Machine-learning estimates, not calculations

When I4/mmm WSi2(110) on Fm-3m Li2Te(111) is calculated with ML-estimated r2SCAN+rVV10 (remark: this method failed a lab check: work of separation), the interfacial work of separation is 1.11 J/m^2.
We ran ML-estimated r2SCAN+rVV10 on P-6m2 WC(10-11) on P213 CoSi(111) and found that its interfacial work of separation is 4.41 J/m^2.
When Bi2Te2S(0001) (R-3m) on CaCd2As2(0001) (P-3m1) is calculated with ML-estimated r2SCAN+rVV10, the interfacial work of separation is 0.5 J/m^2.
When FeNi3(110) (Pm-3m) on MoP2(111) (Cmc21) is calculated with ML-estimated r2SCAN+rVV10, the interfacial work of separation is 3.85 J/m^2.
We ran ML-estimated r2SCAN+rVV10 on PtSe2(0001) (P-3m1) on Ga(100) (Cmce) and found that its interfacial work of separation is 0.58 J/m^2.
We ran ML-estimated r2SCAN+rVV10 on ScSi(010) (Cmcm) on NbSe3(10-1) (P21/m) and found that its interfacial work of separation is 1.33 J/m^2.
When Pm-3m YZn(110) on Fm-3m KI(100) is calculated with ML-estimated r2SCAN+rVV10 (remark: this method failed a lab check: work of separation), the interfacial work of separation is 0.38 J/m^2.
We ran ML-estimated r2SCAN+rVV10 on IrSi(011) (Pnma) on Zr3AlN(001) (Cmcm) and found that its interfacial work of separation is 3.74 J/m^2.